{"compound": "amorphous Ta2O5-In2O3-Al2O3-TeO2 (molar ratio 38.2:22.7:20.9:18.2)", "method": "ML-r²SCAN+rVV10", "remark": "a learned potential made the glass", "density [g/cm³]": 6.56}
{"compound": "amorphous TiO2-WO3-GeO2 (molar ratio 71:15:14)", "method": "ML-r²SCAN+rVV10", "remark": "a learned potential made the glass", "density [g/cm³]": 4.41}
{"compound": "amorphous Hf67Zr30Al3 oxynitride with 33% N", "method": "ML-r²SCAN+rVV10", "remark": "a learned potential made the glass", "density [g/cm³]": 8.46}
{"compound": "amorphous Si68Mg32 oxynitride with 63% N", "method": "ML-r²SCAN+rVV10", "remark": "a learned potential made the glass", "density [g/cm³]": 2.90}
{"compound": "amorphous Si64Al32B4 oxynitride with 29% N", "method": "ML-r²SCAN+rVV10", "remark": "a learned potential made the glass", "density [g/cm³]": 2.71}
{"compound": "Fe74B13Ti13 glass", "method": "ML-r2SCAN", "remark": "a learned potential made the glass", "density [g/cm³]": 7.00}
{"compound": "amorphous Te61Se29Ga10", "method": "ML-r²SCAN+rVV10", "remark": "a learned potential made the glass", "density [g/cm³]": 5.34}
{"compound": "amorphous SiO2-doped ZnO (16 mol% SiO2)", "method": "ML-r²SCAN+rVV10", "remark": "a learned potential made the glass", "density [g/cm³]": 4.90}
{"compound": "amorphous Te93Bi7", "method": "ML-r²SCAN+rVV10", "remark": "a learned potential made the glass", "density [g/cm³]": 5.87}
{"compound": "amorphous Zr69Si16Hf15 oxynitride with 93% N", "method": "ML-r²SCAN+rVV10", "remark": "a learned potential made the glass", "density [g/cm³]": 6.02}
{"compound": "amorphous Ga68Mg29Ta3 oxynitride with 48% N", "method": "ML-r²SCAN+rVV10", "remark": "a learned potential made the glass", "density [g/cm³]": 4.88}
{"compound": "amorphous K2O-PbO (33.3 mol% PbO, balance K2O)", "method": "ML-r²SCAN+rVV10", "remark": "a learned potential made the glass", "density [g/cm³]": 4.41}